Surrogate-model predictions

1. Ta(111)/Ag(110) stack: ML-estimated r²SCAN+rVV10 interfacial work of separation 3.31 J/m²